# Neural-network predictions for possibly hypothetical materials (not calculations)

Compound, Space group, System, Method, Result
monoclinic SmAsP2O8, No. 5, at T = 300 K, ML-r2SCAN+U, κL (isotopically pure) 1.84 W/mK
monoclinic Al4K7AsO4F16, No. 8, at T = 300 K, ML-DFT (r2SCAN), κL (isotopically pure) 1.01 W/mK
orthorhombic CaNiNbO5H, No. 19, at T = 300 K, ML-r2SCAN+U, κL (isotopically pure) 3.3 W/mK
orthorhombic Nb2HgO6, No. 66, -, ML-DFT (r2SCAN), "κL (avg., isotopically pure, 300 K, r2SCAN-BTE) 2.94 W/mK"